Estimates, from a fitted model

# ML-estimated C_11 [GPa]; ML-estimated Debye temperature [K]; ML-estimated total thermal conductivity [W m⁻¹ K⁻¹]
Te0.57Ti0.43O2 95, 330, 1.30
ScCo2CO2 326, 510, 5.8
HfMg2F8 167, 450, 3.80
V1.16Mo0.84Al20.2 148, 460, 17.5
Al0.9In0.1 105, 370, 125
Mo0.77Ta0.23 439, 410, 121
Cd0.95Au0.05 85, 180, 66
Mo3Cd7 160, 250, 15.4